Fe (110)/single-layer ZrNCl contact; ML-r2SCAN+rVV10; unrelaxed W_sep: 0.44 J m-2